Estimates, from a fitted model

Columns: ML-estimated modulus of elasticity [gigapascals]; ML-estimated incompressibility [GPa]; ML-estimated thermal conductivity [W/(m K)]
V2Ge0.16P0.84C: 330 218 24.8
Mn₂B₂Os: 340 261 15.9
Ti0.36Ta0.43V0.105Mo0.105C: 507 292 17.2
Cr2.8GaCo0.2: 200 151 8.0
Lu2CuAl2O7: 220 169 3.96
WNb₈ intermetallic: 100 184 43.0
Ge₅Cr₆: 180 110 2.34
BeB (beryllium boride): 350 168 91
Cu4N: 120 121 3.35
Pd₀.₉₄Pt₀.₀₆ intermetallic: 140 200 63
MgB2MoC3: 360 206 24.9
Fm-3m Ti0.627Zr0.033Ta0.33V0.01N: 450 306 28.0
ReRu₇O₁₆ (rhenium ruthenium oxide): 260 272 12.6
Hf₀.₂Y₀.₈ intermetallic: 67 47.3 12.1
Ba₀.₉₂Ni₄Sb₇.₇Sn₄.₃: 110 81 14.6
Zr2GeC: 230 167 25.8
SiB₂: 320 165 63
P21/c Ag2S0.93Se0.07: 27 59 0.300
Ti₀.₉Nb₀.₁C (titanium niobium carbide): 470 248 35.3
TiNbCo: 180 179 14.9
Cu₀.₄Pd₀.₆ intermetallic: 140 173 92
Hf₂In₁₇ intermetallic: 37 54 27.1
Y5GaTe3S6: 67 58 1.40
P6₃/m Sr₃Rh(CN)₃: 68 56 2.37
Tb₂Tl₃PS₇: 40 35.0 0.58
Nb11.8Co1.2: 140 188 26.1
GaTeH₁₀N₂: 16 10.9 1.66
Y₂SrAl₂S₇ (yttrium strontium aluminum sulfide): 69 55 1.08
PtCo2: 230 221 80
Al₆P (aluminum phosphide): 100 81 34.2
EuCu₂Si₁.₆Ge₀.₄: 130 91 27.4
GaZn₃N (gallium zinc nitride): 110 91 13.9